* amorphous Si59N41 (mass density 2.738 g cm⁻³): ML-r²SCAN (remark: a learned potential made the glass) static relative permittivity εr 12.0
* tetragonal HoAgS2 [P-421c]: ML-r²SCAN average electron effective mass 0.44 mₑ
* orthorhombic Co3Mg2Pt [Cmmm]: ML-r²SCAN modulus of rigidity 63 GPa
* KTh2(PO4)3 [P213], (100) surface: ML-r²SCAN ionization energy 6.66 eV
* HgMgIn4S8 [Cm]: ML-r2SCAN+rVV10 estimated band-gap energy 1.05 eV
* amorphous Ge24Sb21Te23S32 (at.%): ML-r²SCAN (remark: a learned potential made the glass) static relative permittivity εr 24.3
* Fe2ZrO5 [C2/c], (11-2) surface, from the bulk band edges: ML-HSE ionization energy 7.72 eV
* amorphous SiO2/HfO2 gate stack with 75% Nb–25% In oxide dipole layer: ML-r²SCAN (remark: a learned potential made the glass; this method failed a lab check; the HfO2 is largely crystalline) threshold voltage shift ΔVth -0.177 V
* GaY on amorphous Al2O3 with 4.5 O/nm² between them: ML-r²SCAN (remark: a learned potential made the glass; this method failed a lab check) effective work function 3.42 eV
* ferroelectric orthorhombic hafnium oxide, Nb at the Hf position, growth conditions giving the lowest defect formation energy: ML-r2SCAN with HSE06 band edges (remark: further charges may be stable) formation energy (EF = Eg/2) 0.52 eV
* monoclinic NiS(BiO4)2 [P21/m]: ML-r2SCAN+U valence-band hole effective mass 2.64 mₑ
* tetragonal AgCuHgSiSe4 [I-4], Pd at the Se position, growth conditions giving the lowest defect formation energy: ML-r2SCAN with HSE06 band edges (remark: further charges may be stable) formation energy (EF = Eg/2) 1.54 eV